Calculated results with some random noise added

{"formula": "monoclinic hafnium oxide", "case": "Cu(i)–S(O)", "xc": "approximate HSE06 hybrid DFT", "remark": "a level of S_O–Cu_i may be missing", "complex binding energy for Fermi energy at the conduction band edge (positive if bound) [eV]": 0.56}
{"formula": "cubic Sc2O3", "sg": "Ia-3", "case": "Mg on Sc's site next to Mg on Sc's site", "xc": "approximate HSE06 hybrid DFT", "complex binding energy for (Mg(Sc)-Mg(Sc))× from Mg(Sc)× + Mg(Sc)× (positive if bound) [eV]": 0.3}